Neural-network predictions for known or invented materials.

CuBi6O16S2 (P-1) was studied in ML-r2SCAN+U+rVV10, where its heat of formation equals -1.5 eV per atom.
PaAlPb2O6 (Cmce) was studied in ML-HSEsol, where its heat of formation equals -2.6 eV per atom.
The (105) face of Cd2Ga2P (I41/amd) was studied in ML-r²SCAN, where its specific surface energy equals 0.6 J m-2.
The (11-20) surface of GaInP2 (R3m) (from the bulk band edges) was studied in ML-r²SCAN, where its ionization energy equals 5.2 eV.
Within ML-r2SCAN+rVV10, amorphous 66ZrO2–34BaO (mol%) (remark: a learned potential made the glass) is found to have a ΔE_form of -3.5 eV per atom.
SnMgSe3 (Fddd) was studied in ML-r2SCAN+rVV10, where its hole mass equals 0.8 m_0.
La2ScGaO6 (C2) was studied in ML-r²SCAN, where its estimated energy gap equals 4.6 eV.
amorphous 51.7Ta2O5–27.6BaO–12.1Al2O3–8.6Y2O3 (mol%) was studied in ML-r²SCAN (remark: a learned potential made the glass), where its static dielectric constant ε_0 equals 16.
R-3m GaGeTe(0001) on Cm ScAl3N4(010) [wurtzite (11-20)] was studied in ML-r2SCAN+rVV10 with HSE06 band edges, where its band offset VBM(film) − VBM(substrate) equals 1.4 eV.
Within ML-r²SCAN, Pb4Pt2Sc3 (C2/m) is found to have a shear modulus G of 24 GPa.
Within ML-HSE06 + spin-orbit coupling, a Si1−xGex (x = 0.84375)/Si0.78125Ge0.1875Sn0.03125 heterostructure grown on Ge(001) (remark: this method failed a lab check) is found to have a band offset VBM(first layer) − VBM(second layer) of 0.3 eV.
Within ML-r²SCAN, the (001) surface of Ti6Rh5 (Immm) is found to have a specific surface energy of 2.0 J m-2.
amorphous 82.4SiO2–8.8Al2O3–5.3Lu2O3–3.5K2O (mol%) was studied in ML-r2SCAN+rVV10 (remark: a learned potential made the glass), where its Young's modulus (Y) equals 66 GPa.
LaHS (P21/c) was studied in ML-HSE, where its estimated energy gap equals 3.0 eV.
amorphous 96Nb2O5–4La2O3 (mol%) was studied in ML-r2SCAN+rVV10 (remark: a learned potential made the glass), where its ρ equals 4.2 g/cm3.
a solid solution of oxygen in tantalum at a temperature of 650 K was studied in ML-r²SCAN, where its ΔG_seg at grain boundaries equals -1.4 eV.
NbRh on InP(001) was studied in ML-r2SCAN with HSE06 band edges (remark: this method failed a lab check), where its n-type Schottky barrier equals 0.4 eV.
Au2SiSn (P-6m2) was studied in ML-HSE, where its estimated energy gap equals 0.0 eV.
a film of Na3OCl(100) (Pm-3m) on hafnium silicate (110) (I41/amd), fit 2 was studied in ML-r2SCAN+rVV10 (remark: this method failed a lab check), where its work of interfacial separation equals 1.3 J m-2.
Within ML-r2SCAN+rVV10, a-Bi0.56Al0.44O0.629N0.581 (remark: a learned potential made the glass) is found to have a ΔE_form of -1.4 eV per atom.
Mg on Si's site in Mg2Si2As3P (C2) was studied in ML-r2SCAN+rVV10 with HSE06 band edges (remark: further charges may be stable), where its E(0/-1) - E_VBM equals 0.2 eV.
Within ML-r2SCAN with HSE06 band edges, a V_As center in Ga2BeSiAs4 (I-4) (in the growth that favours it most) (remark: further charges may be stable) is found to have a formation energy with the Fermi level at midgap of 2.7 eV.
Within ML-HSE06 + spin-orbit coupling, an aluminum arsenide/AlxGa1−xAs (x = 0.5) heterostructure grown on Al0.1875Ga0.8125Sb(001) (remark: this method failed a lab check) is found to have a band offset VBM(first layer) − VBM(second layer) of -0.3 eV.
tantalum(110) deposited on sodium chloride (110) (rock salt structure) was studied in ML-r2SCAN+rVV10 with HSE06 band edges, where its n-type Schottky barrier equals 1.7 eV.
Within ML-r2SCAN+rVV10, the yttrium(0001)/1L-phosphorene junction is found to have an unrelaxed interfacial cleavage energy of 3.9 J m-2.
Within ML-r2SCAN+rVV10, the iron(110)/1L-Bi2Se3 junction is found to have an unrelaxed interfacial cleavage energy of 3.6 J m-2.
Within ML-HSE06, on the structure from r2SCAN, IrNa4O4 (I4/m) is found to have an optical dielectric constant of 3.4.
an indium phosphide/indium phosphide heterostructure grown on InP(001) was studied in ML-HSE06 + spin-orbit coupling (remark: this method failed a lab check), where its band offset VBM(first layer) − VBM(second layer) equals 0.0 eV.
Within ML-r2SCAN+rVV10 with HSE06 band edges, a C_Te center in BaTeS3 (Pnma) (remark: further charges may be stable) is found to have an E(0/-1) - E_VBM of 1.8 eV.
Within ML-r²SCAN, Sn in W at 800 K is found to have a ΔG_seg at grain boundaries of -1.5 eV.
Within ML-r²SCAN, Be3CdTe4 (P-43m) is found to have an average linear thermal expansion coefficient at 300 K of 9 ppm/K.
Within ML-r²SCAN, the hafnium oxide–crystalline NbAlC2 interface (remark: a learned potential made the glass; this method failed a lab check) is found to have a Φ_m,eff of 3.7 eV.